Compound & Space group & Theory & States at the Fermi level [per eV per atom] \\
\hline
RuCo2Y2 & C2/m & ML-r2SCAN meta-GGA & 0.596 \\
CrBe5 & Cmmm & ML-r2SCAN meta-GGA & 0.202 \\
In2CuIr9 & P4/mmm & ML-r2SCAN meta-GGA & 1.03 \\
Mg6Ti4Mn3N9 & P3m1 & ML-r2SCAN+rVV10 & 0.185 \\
TaSi & Cmcm & ML-r2SCAN meta-GGA & 0.453 \\
Ca16YGaGe7Au7 & R-3m & ML-r2SCAN meta-GGA & 0.328 \\
SrAgP2 & P4/nmm & ML-r2SCAN+rVV10 & 0.597 \\
Y2IrAu3Ge4 & P-4m2 & ML-r2SCAN meta-GGA & 0.427 \\
Y3Cu3S8 & R-3m & ML-r2SCAN meta-GGA & 0.464 \\
ZnLaSrSi3 & P422 & ML-r2SCAN meta-GGA & 0.346 \\
Hf2Rh2Sn & Cmmm & ML-r2SCAN meta-GGA & 0.444 \\
Ca2CuGe3Se & Cmcm & ML-r2SCAN meta-GGA & 0.264 \\
TiCaSe3 & P63/mmc & ML-r2SCAN+rVV10 & 0.268 \\
Ga6PdNi2 & P-31m & ML-r2SCAN meta-GGA & 0.367 \\
AuY3Si2 & Pnma & ML-r2SCAN meta-GGA & 0.541 \\
Mo3Ag & Cmcm & ML-r2SCAN meta-GGA & 0.560 \\
NiAuBi2 & P-3m1 & ML-r2SCAN meta-GGA & 0.442 \\
PtNiCoV & Pmmm & ML-r2SCAN meta-GGA & 0.703 \\
Cu3Mg5Ba & Cmcm & ML-r2SCAN meta-GGA & 0.479 \\
TiYSr2O6 & Fm-3m & ML-r2SCAN meta-GGA & 0.433 \\
Rh2Co3Ga7Ba & Cm & ML-r2SCAN meta-GGA & 0.427 \\
InPtMg2 & P4mm & ML-r2SCAN meta-GGA & 0.306 \\
Ru3Ni2Co3Ti8 & Pmmm & ML-r2SCAN meta-GGA & 0.573 \\
Al2AgCu2 & P4/mbm & ML-r2SCAN meta-GGA & 0.205 \\